Surrogate-model predictions

Q: What does ML-estimated HSE06 give for a Mg_Zn substitution beside As in place of one O atom in wurtzite ZnO?
A: The equilibrium binding energy at the valence band's top is 0.23 eV.

Task: estimate the ML-HSE06 result for the nearest-neighbour configuration of F at an interstitial site and Li at an interstitial site in monoclinic HfO2 (remark: shallow levels aren't counted).
Answer: transition level above valence band (0/-2) 5.68 eV

Task: estimate the estimated HSE06 result for the B_Ge substitutional defect next to one F atom in an interstitial position in diamond-cubic Ge [Fd-3m] (remark: shallow levels aren't counted).
Answer: energy of the 0/-2 transition above the valence band top 0.58 eV

Q: What does ML-predicted r2SCAN give for zirconium hopping via vacancies in Si [Fd-3m] (diamond-cubic, on Si's site, paired with a vacancy of Si, charge -1)?
A: The migration barrier is 2.16 eV.

Q: What does estimated HSE06 give for the K-on-Al substitution adjacent to substitutional P on the O site in rhombohedral LaAlO3 [R-3c] (remark: shallow levels aren't counted)?
A: The thermodynamic -1/-3 level above the valence band is 3.1 eV.

Task: estimate the ML-predicted HSE06 result for a complex of Ni at an interstitial site and a vacancy on the P sublattice at nearest-neighbour separation in zinc-blende InP [F-43m] (remark: shallow levels aren't counted).
Answer: energy of the 0/-1 transition above the valence band top 1.03 eV

Q: What does ML-estimated HSE06 give for an extra, interstitial lithium atom beside yttrium on the gallium site in β-Ga2O3?
A: The E_B (neutral) is 0.07 eV.

Task: estimate the estimated HSE06 result for substitutional Sr on the Si site adjacent to F occupying one O site in alpha-quartz SiO2 [P3221].
Answer: binding energy of the pair in charge state -3 -0.03 eV

Q: What does estimated HSE06 give for a complex of tin in place of one aluminum atom and an extra, interstitial oxygen atom in α-Al2O3?
A: The energy released by the reaction Sn_Al(+1) + O_i(+1) → Sn_Al–O_i(+2) is -0.35 eV.

Q: What does surrogate HSE06 give for La on Ga's site next to Lu on Ga's site in zinc-blende GaAs?
A: The complex binding energy, La_Ga(0) + Lu_Ga(0) → La_Ga–Lu_Ga(0) is -0.04 eV.

Q: What does ML-predicted HSE06 give for Sn replacing a Si atom beside Re at a Zr site in ZrSiO4 [I41/amd]?
A: The fixed-charge binding energy for Re_Zr(-1) + Sn_Si(-2) → Re_Zr–Sn_Si(-3) is 0.35 eV.

Q: What does estimated HSE06 give for a nearest-neighbor pair of selenium on the carbon site and substitutional germanium on the silicon sublattice in 4H-SiC?
A: The charge-conserving binding energy for Ge_Si(0) + Se_C(0) → Ge_Si–Se_C(0) is -0.03 eV.

Q: What does ML-predicted HSE06 give for the nearest-neighbour pair of a single Al atom replacing Si and Cl occupying one N site in orthorhombic Si2N2O (remark: shallow levels aren't counted)?
A: The position of the -1/-3 level above the VBM is 6.37 eV.

Task: estimate the surrogate HSE06 result for Si replacing a Hf atom next to an extra, interstitial F atom in HfZrO4 [Pc] (an ordered alloy).
Answer: binding energy associated with Si_Hf(0) + F_i(0) → Si_Hf–F_i(0) 0.82 eV

Task: estimate the ML-HSE06 result for one N atom in place of a host O atom as a nearest neighbour of one B atom in place of a host Ge atom in rutile GeO2 [P42/mnm] (remark: shallow levels aren't counted).
Answer: ε(+4/+2) above the valence band maximum 0.76 eV

Q: What does ML-predicted HSE06 give for Sb in place of one Zn atom beside Ca on the In site in crystalline InGaZnO4, with Ga and Zn ordered in rows (remark: shallow levels aren't counted)?
A: The +1/0 level relative to the VBM is 2.4 eV.

Q: What does ML-estimated HSE06 give for the first-neighbour pair formed by S occupying one O site and an extra H atom between lattice sites in bixbyite In2O3 [Ia-3]?
A: The binding energy (positive if they attract) (S_O(+6) + H_i(+1) → S_O–H_i(+7)) is -1.63 eV.

Task: estimate the ML-estimated HSE06 result for the K_Sn substitutional defect with substitutional Hf on the Sn site as its nearest neighbour in rutile SnO2.
Answer: binding energy (positive if they attract) (Hf_Sn(0) + K_Sn(0) → Hf_Sn–K_Sn(0)) 0.73 eV

Task: estimate the ML-predicted HSE06 result for the first-neighbour pair formed by an extra Li atom between lattice sites and one Ga atom in place of a host Al atom in wurtzite AlN.
Answer: binding energy in the neutral charge state 0.1 eV

Task: estimate the surrogate HSE06 result for a complex of carbon substituting for oxygen and a lutetium atom occupying a beryllium site in wurtzite BeO (remark: shallow levels aren't counted).
Answer: transition level below conduction band (+1/0) 6.06 eV

Task: estimate the surrogate HSE06 result for N substituting for O adjacent to one B atom in place of a host Y atom in bixbyite Y2O3.
Answer: energy gain upon B_Y(0) + N_O(+4) → B_Y–N_O(+4) 2.56 eV

Q: What does ML-estimated HSE06 give for a missing O atom beside a Sc_Cu substitution in Cu2O [Pn-3m]?
A: The binding energy (positive if they attract) (Sc_Cu(+2) + v_O(0) → Sc_Cu–v_O(+2)) is 0.06 eV.

Task: estimate the ML-HSE06 result for a nearest-neighbor pair of a Fe_i interstitial and an extra, interstitial Be atom in wurtzite GaN [P63mc].
Answer: pair binding energy at total charge +2 0.41 eV

Q: What does ML-predicted HSE06 give for a C_La substitution next to an extra, interstitial Na atom in hexagonal La2O3 [P-3m1]?
A: The complex binding energy, C_La(+2) + Na_i(+1) → C_La–Na_i(+3) is 0.49 eV.